Surrogate-model predictions

* c-BN, single Ta atom replacing B in the first coordination shell of the In_B substitutional defect: ML-estimated HSE06 energy lowering upon pairing, In_B(0) + Ta_B(-1) → In_B–Ta_B(-1) 0.66 eV
* α-quartz SiO2, Cd on Si's site next to S on O's site: ML-estimated HSE06 (remark: shallow levels aren't counted) transition level above valence band (+3/+2) 0.63 eV
* α-Al2O3, substitutional hafnium on the aluminum sublattice next to a copper interstitial: surrogate HSE06 binding energy at E_F = the valence band's top -1.12 eV
* wurtzite GaN, Hf on the Ga sublattice paired with Ca occupying one Ga site at nearest-neighbour distance: ML-estimated HSE06 Fermi-level-dependent binding energy at the conduction band's bottom 0.57 eV
* bulk 2H-MoS2, 1NN complex of the W-on-Mo substitution with substitutional Mg on the Mo site: surrogate HSE06 binding energy of the pair in charge state -2 -0.05 eV
* diamond cubic Si (Fd-3m), interstitial Co atom and Co at an interstitial site side by side: ML-estimated HSE06 binding energy associated with Co_i(0) + Co_i(0) → Co_i–Co_i(0) 0.52 eV
* wurtzite BeO, +4 state of mobile interstitial Ge: ML-estimated r2SCAN migration barrier 2.93 eV
* ferroelectric orthorhombic HfO2, B_Hf-V_O pair: ML-HSE06 (remark: shallow levels aren't counted) -4/-5 charge-state transition energy above the VBM 5.69 eV
* bixbyite Sc2O3, Sc atom occupying an O site beside C substituting for O: ML-predicted HSE06 (remark: shallow levels aren't counted) transition level above valence band (+7/+5) 1.52 eV
* HfSiO4 (I41/amd), migration of interstitial Pd, zircon-type, charge +1: ML-estimated HSE06 migration barrier 0.49 eV
* Pt (Fm-3m), vacancy-mediated gold diffusion, fcc, on Pt's site, paired with a vacancy of Pt: ML-estimated r2SCAN hopping barrier for long-range diffusion 1.41 eV
* β-Ga2O3, Ca occupying one Ga site and Si at a site normally held by Ga on neighbouring sites: ML-estimated HSE06 binding energy of the complex formed via Ca_Ga(-1) + Si_Ga(+1) → Ca_Ga–Si_Ga(0) 0.56 eV
* rock-salt MgO, Sn_Mg–V_Mg pair [-2]: ML-estimated r2SCAN activation energy for migration 2.47 eV
* bixbyite In2O3 (Ia-3), first-neighbour pair formed by one Ti atom in place of a host In atom and Mo occupying one In site: ML-estimated HSE06 binding energy (positive if they attract) (Mo_In(+2) + Ti_In(+1) → Mo_In–Ti_In(+3)) -0.54 eV
* ZnTe (F-43m), interstitial C atom in the 0 charge state, zinc-blende: ML-predicted r2SCAN long-range migration barrier 0.62 eV
* β-Si3N4, Ga_Si-S_N complex: estimated HSE06 (remark: shallow levels aren't counted) ε(+1/0) referenced to the valence band edge 0.12 eV
* zinc-blende AlAs, complex of substitutional manganese on the aluminum sublattice and tellurium replacing an arsenic atom: ML-HSE06 (remark: shallow levels aren't counted) +1/0 level relative to the VBM 0.53 eV
* wurtzite AlN (P63mc), P on Al's site next to interstitial vanadium (V, which isn't a vacancy): ML-HSE (remark: shallow levels aren't counted) E(+2/+1) - E_VBM 2.83 eV
* SiGe, ordered as zinc blende (the real alloy is random), interstitial Na beside Zn at a Ge site: ML-predicted HSE06 binding energy (positive if they attract) (Fermi level at the conduction band's bottom) 0.86 eV
* C (Fd-3m), nearest-neighbor pair of interstitial chlorine and substitutional arsenic on the carbon sublattice: surrogate HSE06 complex binding energy for total charge 0 1.73 eV
* monoclinic ZrO2, N atom at an interstitial site beside La substituting for Zr: ML-predicted HSE06 binding energy (attraction positive) for La_Zr(-1) + N_i(-2) → La_Zr–N_i(-3) -0.06 eV
* cuprite Cu2O, Ge_Cu substitutional defect with Y substituting for Cu as its nearest neighbour: estimated HSE06 energy released by the reaction Ge_Cu(+1) + Y_Cu(+2) → Ge_Cu–Y_Cu(+3) -0.83 eV
* zinc-blende GaAs (F-43m), silicon in place of one gallium atom next to a chromium atom at an interstitial site: ML-estimated HSE06 (remark: shallow levels aren't counted) transition level for +2/+1 relative to the VBM 0.55 eV
* CaF2 (Fm-3m), Zr at a site normally held by Ca as a nearest neighbour of the Ca vacancy: surrogate HSE06 binding energy (attraction positive) for Zr_Ca(+2) + v_Ca(0) → Zr_Ca–v_Ca(+2) 0.51 eV
* orthorhombic Si2N2O, Sc replacing a Si atom paired with W substituting for Si: ML-HSE06 (remark: shallow levels aren't counted) distance of the +1/0 level below the conduction band 3.72 eV
* rutile TiO2, substitutional W on the Ti site directly beside Ga at a site normally held by Ti: surrogate HSE06 stabilization energy of the pair in Ga_Ti(-1) + W_Ti(+1) → Ga_Ti–W_Ti(0) 0.15 eV
* bulk 2H-WS2, nearest-neighbor pair of a vacant S site and Mg replacing a W atom: ML-predicted HSE06 (remark: shallow levels aren't counted) transition level above valence band (-2/-3) 1.02 eV
* SnO (P4/nmm), indium migration by the interstitial mechanism, tetragonal, charge +3: ML-estimated r2SCAN activation energy for migration 0.75 eV
* zincite (ZnO), complex of nickel at a zinc site and a cobalt atom at an interstitial site: estimated HSE06 (remark: shallow levels aren't counted) transition level above valence band (+2/+1) 1.31 eV
* zinc-blende InP (F-43m), one Se atom in place of a host P atom immediately neighbouring one Fe atom in an interstitial position: ML-HSE06 binding energy (positive if they attract) (Se_P(+1) + Fe_i(+1) → Se_P–Fe_i(+2)) -0.36 eV
* zinc-blende BAs, vacancy-mediated Ca_B (V_B partner) with charge -4: surrogate HSE06 diffusion barrier 4.02 eV
* rutile GeO2, Cu in place of one Ge atom beside Cd substituting for Ge: estimated HSE06 energy lowering upon pairing, Cd_Ge(-1) + Cu_Ge(-1) → Cd_Ge–Cu_Ge(-2) 0.46 eV